Estimated by a model fitted to DFT

1. monoclinic zirconium dioxide [P21/c, No. 14], pair made of an Al substitutional on Zr and a vacant Zr site (AlZr–VZr): ML-estimated HSE06 hybrid DFT binding energy for neutral defects (energy released on pairing) 1.09 eV
2. Y2O3 [Ia-3], Cu migration by the interstitial mechanism, bixbyite, charge 0: ML-r2SCAN meta-GGA migration barrier 0.75 eV
3. ferroelectric orthorhombic hafnia, pair made of an I substitutional on O and a Sc substitutional on Hf (IO–ScHf): estimated HSE06 hybrid DFT (remark: shallow levels aren't counted) (2+/0) thermodynamic transition level above the valence band edge 1.32 eV
4. argutite (germania), pair made of an Al substitutional on Ge and a Mg substitutional on Ge (AlGe–MgGe): ML-estimated HSE06 hybrid DFT (remark: shallow levels aren't counted) (2-/3-) thermodynamic transition level above the valence band edge 1.84 eV
5. rutile stannic oxide [P42/mnm, No. 136], pair made of a vacant Sn site and Cu at an interstitial site (Va_{Sn}–Cu_{i}): ML-HSE06 hybrid DFT binding energy for Va_{Sn}^× + Cu_{i}^• → (Va_{Sn}–Cu_{i})^• (energy released on pairing) 3.06 eV
6. cuprite copper(I) oxide, pair made of a Si substitutional on Cu and a W substitutional on Cu (SiCu–WCu): estimated HSE06 hybrid DFT (remark: shallow levels aren't counted) (+/0) thermodynamic transition level above the valence band edge 1.12 eV
7. 4H-SiC [P63mc], Sc on Si's site next to Sn on Si's site: ML-estimated HSE06 hybrid DFT (remark: shallow levels aren't counted) acceptor ionization energy (0/-) 0.53 eV
8. tetragonal SrTiO3 [I4/mcm], C on O's site next to a vacancy of O: surrogate HSE06 hybrid DFT binding energy for C_{O}^× + Va_{O}^•• → (C_{O}–Va_{O})^•• (energy released on pairing) 0.34 eV
9. wurtzite aluminum nitride [P63mc, No. 186], pair made of an Ag substitutional on Al and a Ga substitutional on Al (AgAl–GaAl): surrogate HSE06 hybrid DFT (remark: shallow levels aren't counted) (+/0) thermodynamic transition level above the valence band edge 0.39 eV
10. alpha-Al2O3 [R-3c], Na on Al's site next to W on Al's site: ML-predicted HSE06 hybrid DFT binding energy for Na_{Al}′′ + W_{Al}′′ → (Na_{Al}–W_{Al})′′′′ (energy released on pairing) -1.36 eV
11. diamond cubic silicon, pair made of a Bi substitutional and a Cl substitutional (BiSi–ClSi): surrogate HSE06 hybrid DFT (remark: shallow levels aren't counted) (+/0) thermodynamic transition level above the valence band edge 0.73 eV
12. zincblende indium(III) phosphide, pair made of a Ca substitutional on In and a P self-interstitial (Ca_{In}–P_{i}): estimated HSE06 hybrid DFT binding energy for Ca_{In}′ + P_{i}^• → (Ca_{In}–P_{i})^× (energy released on pairing) 0.74 eV
13. beta-Si3N4 [P63/m], B on Si's site next to interstitial Li: ML-HSE06 hybrid DFT (remark: shallow levels aren't counted) (+/0) thermodynamic transition level above the valence band edge 0.15 eV
14. HZO [Pc, No. 7], pair made of a C substitutional on O and a Ca substitutional on Zr (CO–CaZr), an ordered alloy: ML-predicted HSE06 hybrid DFT (remark: shallow levels aren't counted) (2-/4-) thermodynamic transition level above the valence band edge 3.74 eV
15. alpha-quartz silicon dioxide, pair made of F at an interstitial site and Li at an interstitial site (F_{i}–Li_{i}): ML-predicted HSE06 hybrid DFT (remark: shallow levels aren't counted) (+/0) thermodynamic transition level above the valence band edge 0.77 eV
16. cubic boron nitride, pair made of titanium substituting for boron and copper substituting for boron: surrogate HSE06 hybrid DFT (remark: shallow levels aren't counted) acceptor ionization energy (0/-) 2.34 eV
17. Si2N2O [Cmc21], I on O's site next to interstitial F: surrogate HSE06 hybrid DFT (remark: shallow levels aren't counted) (2+/+) thermodynamic transition level above the valence band edge 0.36 eV
18. ordered zincblende InGaAs2, diffusion of interstitial B, +3 charge state: estimated r2SCAN meta-GGA migration barrier 1.18 eV
19. β-Ga2O3 [C2/m], W on Ga's site next to interstitial O: ML-HSE06 hybrid DFT (remark: shallow levels aren't counted) acceptor ionization energy (0/-) 3.37 eV
20. zincblende zinc telluride, vacancy-mediated S diffusion on the Te sublattice, neutral: surrogate HSE06 hybrid DFT migration barrier 2.02 eV
21. bixbyite indium(III) oxide [Ia-3, No. 206], pair made of a Sb substitutional on In and a Sn substitutional on In (SbIn–SnIn): estimated HSE06 hybrid DFT binding energy for neutral defects (energy released on pairing) -0.7 eV
22. zirconium orthosilicate [I41/amd, No. 141], pair made of a Ga substitutional on Si and a vacant Si site (GaSi–VSi): surrogate HSE06 hybrid DFT binding energy for Ga_{Si}^• + Va_{Si}^× → (Ga_{Si}–Va_{Si})^• (energy released on pairing) 1.05 eV
23. magnesia [Fm-3m, No. 225], pair made of a Ca substitutional on Mg and a Sr substitutional on Mg (CaMg–SrMg): ML-HSE06 hybrid DFT binding energy for neutral defects (energy released on pairing) -0.04 eV
24. wurtzite gallium(III) nitride, pair made of a Ga antisite on the N site and a vacant N site (GaN–VN): estimated HSE06 hybrid DFT binding energy for neutral defects (energy released on pairing) 1.94 eV